{"formula": "monoclinic HfAc2CaTe6", "sg": "P2_1/c, no. 14", "xc": "ML-HSE06", "predicted band gap [eV]": 1.52}
{"formula": "Sc7Ga(SbO4)8", "sg": "C2/m", "xc": "ML-G0W0 with spin-orbit coupling", "predicted band gap [eV]": 4.87}